Neural-network predictions for known or invented materials (not simulated directly)

- cubic HoAs(100) on orthorhombic MoO3(100): ML-r2SCAN+rVV10 with HSE06 band edges (remark: this method failed a lab check; 4f levels left out) Schottky barrier Φn 0.29 eV
- film of MgEr on InP(110): ML-r²SCAN energy per unit interface area -2.15 J/m2
- C13H10Br2O6 (P-1): ML-r2SCAN+rVV10 predicted electronic band gap 2.67 eV
- C11H11N3O6S (Pmm2, orthorhombic): ML-r2SCAN+rVV10 bulk modulus B0 18.2 GPa
- MgZnCo4S8 (F-43m, cubic), temperature: 300: ML-r²SCAN average LTC at 300 K excluding isotope scattering, from r2SCAN Boltzmann transport calculations 21.9 W/m·K
- GeSbF5 (C2/c): ML-r2SCAN+rVV10 (remark: without LO-TO splitting) top zone-centre optical mode 588 cm^-1
- La2NiTiO6 (P21/c, monoclinic), neutral O monovacancy, under oxygen-rich conditions: ML-r2SCAN+U defect formation energy 5.96 eV
- a-Zn0.47Ba0.27Al0.2Zr0.06O1.16: ML-r2SCAN+rVV10 (remark: a learned potential made the glass) energy of formation -2.52 eV per atom